Predictions of a model fitted to DFT.

BeZnC [Fm$\bar{3}$m], (331) surface plane, from the bulk band edges by ML-r2SCAN → CBM depth below vacuum 3.06 eV
La$_2$O$_3$ [P2$_1$/c], (10$\bar{1}$) surface plane, from the bulk band edges by ML-HSE06 → CBM depth below vacuum 0.36 eV
SrYAuSe$_2$S [Cmcm], (130) surface plane, from the bulk band edges by ML-r2SCAN → CBM depth below vacuum 2.89 eV
InF$_3$ [Cmcm], (001) surface plane, from the bulk band edges by ML-r2SCAN → CBM depth below vacuum 5.58 eV
PbSiO$_3$ [Pbam], (011) surface plane, from the bulk band edges by ML-HSE06 → CBM depth below vacuum 2.49 eV
Zn$_3$Cd$_3$GeTe$_3$S$_4$ [P$\bar{1}$], (010) surface plane, from the bulk band edges by ML-HSE06 → CBM depth below vacuum 3.86 eV
Ho$_4$Al$_6$Pb$_4$WO$_{22}$ [P2/c], (10$\bar{1}$) surface plane, from the bulk band edges by ML-HSE06 (remark: 4f levels left out) → CBM depth below vacuum 2.45 eV
GeO(SeO3) [Pnma], (210) surface, from the bulk band edges by ML-r2SCAN → CBM depth below vacuum 4.22 eV
K$_6$Mg$_8$O$_{11}$ [P$\bar{1}$], (100) surface plane, from the bulk band edges by ML-r2SCAN → CBM depth below vacuum -0.26 eV
NiVSi2O7 [P1], (10-1) surface, from the bulk band edges by ML-HSE06 → CBM depth below vacuum 4.74 eV
Y2Te2O [Immm], (010) surface, from the bulk band edges by ML-HSE06 → CBM depth below vacuum 4.25 eV
Sc2WO6 [P2/c], (11-1) surface, from the bulk band edges by ML-r2SCAN → CBM depth below vacuum 4.01 eV